ML estimates

Calculations on the (101̄2) surface plane of SrAgP (strontium silver phosphide) in P6₃/mmc, No. 194 (from the bulk band edges) with ML-HSE06 yield a CBM depth below vacuum of 2.2 eV.
With ML-HSE06, we obtain for a Ba₁₁Th₃TeS₃F₃₄(112) slab in P1̄, No. 2 (from the bulk band edges) a CBM depth below vacuum of 3.2 eV.
With ML-HSE06, we obtain for the (001) surface of LaY7O12 in C2/c (from the bulk band edges) a CBM depth below vacuum of 0.2 eV.
With ML-HSE06, we obtain for the (10-1) surface of K2Cr2SnS6 in C2/m (from the bulk band edges) a CBM depth below vacuum of 3.2 eV.